These calculated values have been blurred a little, so none is exact.

Q: What is the approximate HSE association energy for neutral defects (positive if bound) for Si on Al's site next to Te on As's site in zinc-blende AlAs (F-43m)? A: about 0.3 eV.
Within the approximate HSE approximation, the association energy for neutral defects (positive if bound) for a vacancy–vacancy defect pair (VO–VO) in m-HfO2 takes the value about 0.42 eV.
Within the approximate HSE approximation, the association energy for neutral defects (positive if bound) for a molybdenum–nitrogen defect pair (MoW–NS) in 2H-WS2 (P6_3/mmc) takes the value about -0.3 eV.
When interstitial F next to interstitial H in monoclinic HfO2 (P21/c) (remark: F_i–H_i can rearrange into a lower defect; the host may rearrange around F_i(0); F_i can rearrange into a lower defect) is treated with approximate HSE, the association energy for neutral defects (positive if bound) is 4.8 eV.
The approximate HSE number for the association energy for neutral defects (positive if bound) of an iron–lithium defect pair (Fe_Ga–Li_i) in α-GaN is about 0.72 eV.
Within approximate HSE, the association energy for neutral defects (positive if bound) for Ge on C's site next to interstitial C in C (Fd-3m) comes to 1.22 eV.
